A machine-learned model estimated all of the following values to approximate the stated functional; they are not calculations or measurements. Some random noise has been added.

The short answer is that the surrogate HSE06 binding energy (drop in energy from two distant neutral defects to one neutral pair) for Bi occupying one Si site directly beside the Fe_Si substitutional defect in SiGe, ordered as zinc blende (the real alloy is random) is about 1.8 eV.
The predicted pair dissociation energy (energy needed to split the neutral pair into isolated neutral defects) for the Ag_Sn substitutional defect next to the P_O substitutional defect in rutile SnO2, using surrogate HSE06, is 3.0 eV.
For an interstitial Sc atom in the interfacial region of Hf3Si2/Si(111) (remark: an idealized interface), surrogate r2SCAN gives the segregation energy per atom (most stable interface position minus a position inside the semiconductor) as about -2.0 eV.
Note on an interstitial Ru atom at the plane of contact between WNi4 and Si(001) (remark: an idealized interface): energy of segregation (dopant at the optimal interface site minus dopant in the semiconductor) with surrogate r2SCAN is -1.89 eV.
Note on an interstitial Mn atom at the interface of amorphous La2O3 on Si(001) (remark: an idealized interface; a learned potential made the glass): segregation energy (minimum dopant energy over interface sites minus its energy within the semiconductor) with surrogate r2SCAN is about -0.4 eV.
For a single vanadium interstitial added to a cluster of one Bi substituted next to a vacancy in germanium, the interstitial binding energy (relative to the existing neutral cluster and a distant neutral interstitial, positive if bound) at the surrogate HSE06 level of theory is 2.9 eV.
